# Surrogate-model predictions

[ML-r2SCAN+rVV10] SrIn2O4 (001) deposited on NaH (100) (remark: this method failed a lab check): work of separation = 0.8 J/m²
[ML-r2SCAN+rVV10] AlP (100) deposited on AgAlS2 (103), fit 2 (remark: this method failed a lab check): work of separation = 2.2 J/m²
[ML-r2SCAN+rVV10] Cs2TeBr6 (111) deposited on MgAl2Se4 (0001) (remark: this method failed a lab check): work of separation = 0.2 J/m²
[ML-r2SCAN+rVV10] NbIr3 (111) deposited on SnF4 (001) (remark: this method failed a lab check): work of separation = 0.9 J/m²
[ML-r2SCAN+rVV10] LiGa (110) deposited on BaSrTi2O6 (100) [perovskite (110)], fit 3 (remark: this method failed a lab check): work of separation = 1.4 J/m²
[ML-r2SCAN+rVV10] ZrIr3 (100) deposited on Sr3Ti2O7 (001), fit 2 (remark: this method failed a lab check): work of separation = 1.7 J/m²
[ML-r2SCAN+rVV10] KTaO3 (110) deposited on hexagonal GaN (10-10) (remark: this method failed a lab check): work of separation = 1.2 J/m²
[ML-r2SCAN+rVV10] Pm-3m ThTe(110) on R-3m Bi2Te2S(0001) (remark: this method failed a lab check): work of separation = 1.1 J/m²
[ML-r2SCAN+rVV10] Cu3Al (100) deposited on hexagonal CdSe (0001)A (remark: this method failed a lab check): work of separation = 1.0 J/m²
[ML-r2SCAN+rVV10] Zr2InN (0001) deposited on CdP2 (010) (remark: this method failed a lab check): work of separation = 2.7 J/m²
[ML-r2SCAN+rVV10] NbC (100) deposited on CaF2 (111) (remark: this method failed a lab check): work of separation = 0.6 J/m²
[ML-r2SCAN+rVV10] AgI (110) deposited on InGaAs2 (100) [zincblende (110)], fit 3 (remark: this method failed a lab check): work of separation = 0.6 J/m²
[ML-r2SCAN+rVV10] Yb (110) deposited on CdTe (110) (remark: this method failed a lab check): work of separation = 1.7 J/m²
[ML-r2SCAN+rVV10] TaS2 (0001) deposited on Cu2CdSiS4 (110) (remark: this method failed a lab check): work of separation = 0.4 J/m²
[ML-r2SCAN+rVV10] MgPd (110) deposited on Cu3VSe4 (100) (remark: this method failed a lab check): work of separation = 1.1 J/m²
[ML-r2SCAN+rVV10] NbSe3 (001) deposited on GaSb (110) (remark: this method failed a lab check): work of separation = 0.4 J/m²
[ML-r2SCAN+rVV10] cubic ZnS (110) deposited on hexagonal GaN (11-20) (remark: this method failed a lab check): work of separation = 0.8 J/m²
[ML-r2SCAN+rVV10] P-3m1 Ge2Sb2Te5(0001) on Pm-3m KMgF3(110), fit 2 (remark: this method failed a lab check): work of separation = 0.2 J/m²
[ML-r2SCAN+rVV10] F-43m BeTe(110) on F-43m ZnS(100) (remark: this method failed a lab check): work of separation = 0.6 J/m²
[ML-r2SCAN+rVV10] I-42m Cu2CdSiTe4(001) on P42/mnm MnO2(100) (remark: this method failed a lab check): work of separation = 0.8 J/m²
[ML-r2SCAN+rVV10] Ti8C5 (0001) deposited on B6As (01-12) (remark: this method failed a lab check): work of separation = 5.0 J/m²
[ML-r2SCAN+rVV10] Nb6C5 (110) deposited on Gd3GaO6 (110) (remark: this method failed a lab check): work of separation = 1.9 J/m²
[ML-r2SCAN+rVV10] LiTl (110) deposited on Mo (110) (remark: this method failed a lab check): work of separation = 2.4 J/m²
[ML-r2SCAN+rVV10] TeO2 (101) deposited on CsAuCl3 (100), fit 2 (remark: this method failed a lab check): work of separation = 0.2 J/m²
[ML-r2SCAN+rVV10] R-3m MgAl2Se4(0001) on C2/c LuNbO4(010) (remark: this method failed a lab check): work of separation = 0.3 J/m²
[ML-r2SCAN+rVV10] MoN (10-10) deposited on ZnGa2Se4 (100) (remark: this method failed a lab check): work of separation = 1.0 J/m²
[ML-r2SCAN+rVV10] ZnTiO3 (0001) deposited on ZrIr3 (100) (remark: this method failed a lab check): work of separation = 2.5 J/m²
[ML-r2SCAN+rVV10] PbSe (100) deposited on triclinic HfZrO4 (001) [baddeleyite (001)] (remark: this method failed a lab check): work of separation = 0.7 J/m²
[ML-r2SCAN+rVV10] MoC (11-20) deposited on ScAuSn (110) (remark: this method failed a lab check): work of separation = 3.1 J/m²
[ML-r2SCAN+rVV10] Sb2Te (0001) deposited on BaAl2O4 (0001) (remark: this method failed a lab check): work of separation = 0.4 J/m²
[ML-r2SCAN+rVV10] MnTe (10-12) deposited on MnGa (101) (remark: this method failed a lab check): work of separation = 1.3 J/m²
[ML-r2SCAN+rVV10] Cu (110) deposited on HfS2 (0001) (remark: this method failed a lab check): work of separation = 1.1 J/m²